The V_{F} defect in Mg5(BiO3)3F (Pnma) (optimal growth conditions for forming the defect) was studied in ML-r2SCAN with HSE06 band edges (remark: further charges may be stable), where its formation energy with Fermi level in mid gap equals 0.75 eV.

Ba on Cs's site in CsLuPoSe (I-4m2) (in the growth that favours it most) was studied in ML-r2SCAN with HSE06 band edges (remark: further charges may be stable), where its formation energy with Fermi level in mid gap equals 0.09 eV.

Within ML-r2SCAN with HSE06 band edges, the V_{Zn} defect in zinc sulfide ZnS (P3m1) (optimal growth conditions for forming the defect) (remark: further charges may be stable) is found to have a formation energy with Fermi level in mid gap of 1.07 eV.

Within an ML model of the study of a defect (r2SCAN+rVV10, against HSE06's band edges), the H_{i} defect in Pb2SeI2 (R-3m) (remark: further charges may be stable) is found to have a defect's formation energy in mid-gap, under the growth that favours it of 1.77 eV.

Within ML-r2SCAN with HSE06 band edges, the V_{Ba} defect in barium zinc oxide BaZn2O3 (Pna21) (optimal growth conditions for forming the defect) (remark: further charges may be stable) is found to have a formation energy with Fermi level in mid gap of 1.48 eV.

Within ML-r2SCAN with HSE06 band edges, the S_{Se} defect in CuAcSeS (Cc) (optimal growth conditions for forming the defect) (remark: further charges may be stable) is found to have a formation energy with Fermi level in mid gap of 0.11 eV.

Within ML-r2SCAN with HSE06 band edges, the S_{P} defect in cubic Mg3P2 (optimal growth conditions for forming the defect) (remark: further charges may be stable) is found to have a formation energy with Fermi level in mid gap of -0.17 eV.

The Cr_{Cu} defect in lanthanum copper indium sulfide La2CuInS5 (Cmc21) (optimal growth conditions for forming the defect) was studied in ML-r2SCAN with HSE06 band edges (remark: further charges may be stable), where its formation energy with Fermi level in mid gap equals 0.61 eV.